Estimated by a model fitted to DFT

Ti3AlC (110) on YCu5 (0001)
functional: ML-predicted r²SCAN+rVV10
interface separation energy: 3.44 J m⁻²

Ti5Si4 (001) on Ta4N5 (001)
functional: ML-predicted r²SCAN+rVV10
interface separation energy: 3.03 J m⁻²